{"compound": "terbium lead telluride (Tb2PbTe)", "space_group": "I41/amd", "method": "ML-r2SCAN+rVV10", "remark": "4f levels left out", "predicted bandgap [eV]": 0.00}
{"compound": "crystalline Hf3TiN4 deposited on ZrO2, with 2 O/nm² at the interface", "method": "ML-r²SCAN", "remark": "a learned potential made the glass; this method failed a lab check", "effective metal work function [eV]": 3.63}
{"compound": "Lu6MnI12", "space_group": "R-3", "method": "ML-r²SCAN", "heat of formation [eV atom⁻¹]": -1.28}
{"compound": "Sn4Ti4SrBa3O20", "space_group": "C2/c", "method": "ML-r²SCAN", "remark": "without LO-TO splitting", "highest optical phonon frequency at Γ [cm^-1]": 797}
{"compound": "radium gadolinium gallium oxide (RaGd2Ga2O7)", "space_group": "P42/mnm", "method": "ML-r2SCAN and HSE06", "static relative permittivity": 19.4}
{"compound": "Sr3Mn2TiO9", "space_group": "P-3m1", "method": "ML-r2SCAN+U and HSE06", "static relative permittivity": 58.3}
{"compound": "Ba2BN2F", "space_group": "Pnma", "method": "ML-HSE06", "predicted bandgap [eV]": 3.60}
{"compound": "indium aluminum oxide (InAlO3)", "space_group": "R3c", "system": "neutral vacancy on the oxygen sublattice (V_O), O-rich", "method": "ML-r²SCAN", "defect formation energy [eV]": 5.10}
{"compound": "Ag3Ga2Cd6AlS12", "space_group": "I-42m", "method": "ML-evGW0", "predicted bandgap [eV]": 2.49}
{"compound": "copper zinc vanadium oxide (CuZnVO4)", "space_group": "Imma", "system": "copper diffusing interstitially, ion charge: 2, path: the easiest", "method": "ML-r2SCAN+U on a learned potential's paths", "Em [eV]": 0.01}
{"compound": "amorphous Sb19Si8Ga8Se65", "method": "ML-r2SCAN+rVV10", "remark": "a learned potential made the glass", "mass density ρm [g/cm^3]": 4.59}
{"compound": "S20H20N2O8", "space_group": "P-1", "method": "ML-r2SCAN+rVV10", "predicted bandgap [eV]": 2.51}
{"compound": "ZrMo2O8(001) [C2/c]/ZnAl2Te4(100) [I-4] junction", "method": "ML-r2SCAN+rVV10", "remark": "this method failed a lab check", "work of separation W_sep [J/m^2]": 0.25}
{"compound": "thallium silver zinc sulfide (TlAgZn14S16)", "space_group": "P-4m2", "method": "ML-r²SCAN", "remark": "without LO-TO splitting", "highest optical phonon frequency at Γ [cm^-1]": 348}
{"compound": "barium beryllium silicide (BaBeSi)", "space_group": "P63/mmc", "method": "ML-r2SCAN+rVV10", "bulk modulus K [GPa]": 51.7}
{"compound": "CeNaBrI4", "space_group": "C2/m", "method": "ML-r2SCAN+rVV10", "hole effective mass [mₑ]": 2.11}
{"compound": "O2RhIr3Sn4", "space_group": "P-4m2", "method": "ML-r²SCAN", "predicted bandgap [eV]": 0.00}
{"compound": "amorphous Sn49Si27In24 oxide", "method": "ML-r2SCAN+rVV10", "remark": "a learned potential made the glass", "mass density ρm [g/cm^3]": 5.50}
{"compound": "zirconium silicide (Zr5Si3)", "space_group": "I4/mcm", "system": "V_Zr migration, path: the easiest", "method": "ML-r2SCAN on a learned potential's paths", "Em [eV]": 1.07}
{"compound": "scandium copper mercury oxide (Sc2Cu3Hg3O2)", "space_group": "Pmmm", "system": "(130)-oriented surface", "method": "ML-PBEsol", "vacuum work function [eV]": 4.04}
{"compound": "crystalline MoWN2 deposited on HfO2", "method": "ML-r²SCAN", "remark": "a learned potential made the glass", "work of separation W_sep without relaxation [J/m^2]": 2.46}
{"compound": "barium palladium oxide (Ba2PdO3)", "space_group": "Immm", "system": "(001)-oriented surface, from the bulk band edges", "method": "ML-HSE06", "VBM depth below vacuum [eV]": 3.18}
{"compound": "Im-3m W(110) on Cmce KO(111)", "method": "ML-r2SCAN+rVV10", "remark": "this method failed a lab check", "work of separation W_sep [J/m^2]": 0.59}
{"compound": "YZr2Nb15", "space_group": "Pm", "system": "(100) surface", "method": "an ML model of the study of adsorption in HSE06+D4 (starting from r2SCAN+rVV10's structures)", "HSE06+D4 adsorption energy of sulfur [eV]": -3.80}
{"compound": "amorphous Ta45Sn37Sr18 oxide", "method": "ML-r2SCAN+rVV10", "remark": "a learned potential made the glass", "formation energy E_f [eV atom⁻¹]": -2.64}
{"compound": "ordered Sr0.5Ca0.5Te", "space_group": "R-3m", "method": "ML-r2SCAN+rVV10", "heat of formation [eV atom⁻¹]": -1.99}
{"compound": "osmium aluminum silicide (Os2Al3Si)", "space_group": "Fd-3m", "system": "aluminum diffusing interstitially, path: the easiest", "method": "ML-r2SCAN on a learned potential's paths", "Em [eV]": 1.02}
{"compound": "Fe2LiSe3I", "space_group": "Cm", "method": "ML-r2SCAN+rVV10", "bulk modulus K [GPa]": 23.6}
{"compound": "film of WS2(0001) [P63/mmc] on Ca4Sb2O(001) [I4/mmm]", "method": "ML-r2SCAN+rVV10 with HSE06 band edges", "barrier height for holes going from the film to the substrate [eV]": -1.07}
{"compound": "CuSbPSe", "space_group": "R-3m", "method": "ML-r2SCAN+rVV10", "predicted bandgap [eV]": 0.00}
{"compound": "MgEr on a GaN(000-1) substrate", "method": "ML-r2SCAN with HSE06 band edges", "remark": "this method failed a lab check; 4f levels left out", "n-type Schottky barrier height [eV]": 0.27}
{"compound": "GaTa deposited on HfSiO4, with 2 O/nm² at the interface", "method": "ML-r²SCAN", "remark": "a learned potential made the glass", "work of separation W_sep without relaxation [J/m^2]": 1.16}